Machine-learning estimates, not calculations

Crystal; Method; Remark; Work of separation [J/m²]
ScGe2(021) deposited on Re(10-11); ML-predicted r2SCAN+rVV10; -; 4.1
Zr3Te(110) deposited on LaN(100); ML-predicted r2SCAN+rVV10; this method failed a lab check: work of separation; 2.14
P42/mnm Ti2N(111) on Pm-3m ErMg(100); ML-predicted r2SCAN+rVV10; -; 2.88
Na(100) deposited on CuAl(001); ML-predicted r2SCAN+rVV10; -; 1.39